Estimates, from a fitted model

Columns: ML-estimated band gap [electronvolts]; ML-estimated average atomic volume [Å³]; ML-estimated formation enthalpy [eV per atom]; ML-estimated thermal conductivity [W/(m K)]
Si$_{2}$Pb$_{9}$W$_{3}$O$_{22}$ 3.36 15.76 -1.90 0.87
CsSmSnSe$_{4}$ 1.97 33.0 -1.34 0.69
Ag$_{3}$Cd$_{2}$In$_{3}$Se$_{8}$ 1.31 27.5 -0.52 0.85
RbAg2I3O9 3.36 16.93 -0.59 0.51
YAsC4O9 4.99 15.63 -1.71 3.56
BaLi$_{2}$Nb$_{1.25}$Ta$_{0.75}$O$_{7}$ 3.39 12.17 -2.98 1.80
HgAl$_{2}$Te$_{4}$ 1.79 31.3 -0.50 1.18
Ho0.43Sm0.57H3 2.40 10.06 -0.63 3.78
BaCu$_{2}$PbSe$_{2}$S$_{2}$ 1.30 24.4 -0.82 0.76
BaFe1.79Se2.94S0.06 0.22 25.2 -1.07 1.37
Fe$_{2}$Ag$_{2}$Bi$_{2}$S$_{3}$Cl$_{8}$ (P-62c) 1.66 24.3 -0.80 0.54
BaAg$_{4}$Pt$_{3}$F$_{18}$ 2.83 14.89 -1.76 0.68
Ag$_{0.04}$Tl$_{0.96}$InS$_{2}$ 2.34 24.2 -0.62 0.81
SrB$_{2}$Se$_{6}$ 2.23 23.5 -0.63 1.41
BaZnTe4Ge 1.11 34.0 -0.79 0.82
LuO2.3S0.7Fe 1.36 13.32 -2.51 3.09
SrS$_{0.6}$Se$_{0.4}$ 3.94 28.4 -2.43 5.6
Eu$_{0.85}$Er$_{0.15}$S 1.39 25.6 -2.46 2.14
NaGdTe$_{2}$ 2.13 32.0 -1.50 1.42
Ga$_{6}$S$_{7}$ 2.63 21.9 -1.03 5.9
K$_{2}$TeI$_{5.4}$Br$_{0.6}$ 1.41 41.4 -0.83 0.415
Na10Zr4Zn4S17 2.51 21.0 -1.49 1.32
Au$_{4}$HgK$_{2}$S$_{4}$ 2.39 25.1 -0.49 0.68
Ga3.96In0.04S3 1.91 21.1 -0.73 1.79